At the ML-r2SCAN+rVV10 level, the point defect Vac<sub>P</sub><sup>0</sup> in TaPNF<sub>7</sub> (P2<sub>1</sub>/c) (P-rich) shows a unrelaxed formation energy of 19.0 eV.
At the ML-r2SCAN level, the point defect Vac<sub>Al</sub><sup>0</sup> in ZnRhAl<sub>4</sub> (Pmma) (Al-rich) shows a unrelaxed formation energy of 1.46 eV.